Surrogate-model predictions

wurtzite GaN, first-neighbour pair formed by Cl at a site normally held by N and one Sb atom in place of a host Ga atom | ML-estimated HSE06 | binding energy of the complex formed via Cl_N(0) + Sb_Ga(+2) → Cl_N–Sb_Ga(+2): 0.6 eV
monoclinic HfO2 (P21/c), C on the Hf site paired with a F interstitial | surrogate HSE06 | complex binding energy, C_Hf(0) + F_i(0) → C_Hf–F_i(0): 1.22 eV
α-Al2O3, B_Al-Ge_Al pair | ML-HSE06 | energy released by the reaction B_Al(0) + Ge_Al(+1) → B_Al–Ge_Al(+1): 0.38 eV
α-quartz SiO2, complex of iron on the silicon site and the oxygen vacancy | surrogate HSE06 | Fermi-level-dependent binding energy at the valence band's top: 0.55 eV
4H-SiC, single Mn interstitial paired with an extra Cu atom between lattice sites at nearest-neighbour distance | ML-predicted HSE06 | binding energy evaluated at the conduction band's bottom: 0.98 eV
HfSiO4 (I41/amd), F_O-Y_Hf pair | surrogate HSE06 | fixed-charge binding energy for F_O(-1) + Y_Hf(-1) → F_O–Y_Hf(-2): -0.22 eV
wurtzite AlN, Zr_Al-Al_i complex | ML-estimated HSE06 | binding energy, neutral complex from neutral partners: 2.24 eV
silicon, Co atom at an interstitial site beside P on the Si site | surrogate HSE06 | complex binding energy for total charge +1: -0.05 eV
bixbyite In2O3, Sc on the In site paired with interstitial F | ML-HSE06 | binding energy for Sc_In(0) + F_i(0) → Sc_In–F_i(0): 0.42 eV